Approximate values: calculated results with some random noise added.

The entry for Ga on Al's site next to Y on Al's site in alpha-Al2O3 (R-3c) records the approximate r2SCAN metastable double acceptor level (−/2−) above E_v as about 6.16 eV.
With the approximate r2SCAN functional, the metastable transition level (5+/4+) above E_v for a N–Sb defect pair (N_O–Sb_Sn) in tetragonal rutile tin(IV) oxide works out to -0.1 eV.
At the approximate r2SCAN level, the metastable donor level (+/0) above E_v for O on N's site next to interstitial H in wurtzite GaN (P63mc) is about 0.95 eV.
In the approximate r2SCAN description of Be on Ga's site next to a vacancy of Ga in beta-Ga2O3 (C2/m) (remark: Be_Ga–v_Ga can rearrange into a lower defect), the metastable double acceptor level (−/2−) above E_v is 0.49 eV.
The approximate r2SCAN number for the metastable double donor level (2+/+) above E_v of a N–Sn defect pair (N_O–Sn_In) in indium gallium zinc oxide (P2/m, an ordered alloy) is about -0.16 eV.
Q: What is the approximate HSE06 metastable transition level (4+/3+) above E_v for a C–C defect pair (C_O–C_O) in monoclinic hafnium(IV) oxide (remark: C_O–C_O(+4) has rearranged away from the named sites; a level of C_O–C_O may be missing)? A: about 2.72 eV.
For a La–N defect pair (La_Hf–N_O) in o-hafnium(IV) oxide (Pca2_1) (remark: La_Hf–N_O(+4) has rearranged away from the named sites; La_Hf–N_O(+4) may not be converged), approximate HSE06 gives the metastable transition level (4+/3+) above E_v as about 1.2 eV.
Question: For a Hf–O defect pair (Hf_Si–O_N) in β-trisilicon tetranitride (P6_3/m), what is the metastable donor level (+/0) above E_v in approximate HSE06? Answer: 3.92 eV.
[approximate r2SCAN] The metastable transition level (4+/3+) above E_v for a C–Y defect pair (C_O–Y_Hf) in hafnium zirconate (Pc, an ordered alloy) (remark: the host may rearrange around C_O–Y_Hf(+3)) is 1.35 eV.
The predicted metastable acceptor level (0/−) above E_v for an In–F defect pair (In_Hf–F_i) in monoclinic hafnium(IV) oxide (P2_1/c) (remark: In_Hf–F_i(0) can rearrange into a lower defect; the host may rearrange around In_Hf–F_i(0); In_Hf–F_i can rearrange into a lower defect), using approximate HSE06, is about 1.7 eV.
In the approximate r2SCAN description of a B–O defect pair (B_Ga–O_As) in gallium monoarsenide, the metastable acceptor level (0/−) above E_v is 0.26 eV.
Based on approximate HSE06, the metastable donor level (+/0) above E_v for an Al–O defect pair (Al_Y–O_i) in cubic yttrium sesquioxide is estimated at about 1.01 eV.
For a system consisting of an O–Te defect pair (O_As–Te_As) in gallium monoarsenide (remark: the host may rearrange around O_As–Te_As(0)), the approximate r2SCAN metastable donor level (+/0) above E_v is about -0.08 eV.
Applied to a C–La defect pair (C_O–La_Hf) in m-hafnium(IV) oxide, approximate r2SCAN gives the metastable donor level (+/0) above E_v as about 2.3 eV.
With exchange and correlation described by approximate HSE06, the metastable double acceptor level (−/2−) above E_v for a B–K defect pair (B_Si–K_i) in α-quartz silicon(IV) oxide (remark: the host may rearrange around B_Si–K_i(-2); some electrons of B_Si–K_i(-2) may be the host's own) is about 5.92 eV.
The metastable acceptor level (0/−) above E_v that approximate r2SCAN assigns to an Al–H defect pair (Al_Si–H_i) in disilicon dinitride oxide (Cmc2_1) is 4.9 eV.
